Estimates, from a fitted model

ML-estimated band gap [electron volts]:
cesium hexabromoselenate is 2.19
Gd2Zn2GeO7 is 4.65
TbAg9O6 is 1.56
Cs2AgBi0.6Sb0.4Br6 (space group Fm-3m) is 2.14
ZnC2(SN)2 is 4.17
Ga3Te6As4P3 is 0.83
CrBi2Cl2O11 is 2.95
Gd2LuCrGe2O10 is 3.41
BaTi(GeO3)3 is 3.93
Cu1.7Ag0.3ZnSnSe4 is 1.00
InP0.95Sb0.05 is 1.23
RbAlSi2Te6 is 1.62
SrYCuS3 is 2.55
LaSbSeBr4 is 2.44
CuAl0.1Ga0.9Te2 is 1.35
ZnPtO2 is 1.36
K2GeBr3I3 (space group Fm-3m, no. 225) is 1.57
Ba2CdB6O9.6S2.4 is 4.05
Mg0.97Ba0.03Fe4NiO8 is 1.92
Ba2As0.5Bi1.5Se5 is 0.97
CaAlZn2N3 is 2.67
NaYbP2S5.9Te0.1 is 1.79
Be6Si6Ge3N16 is 5.69
Be4SO7 is 8.29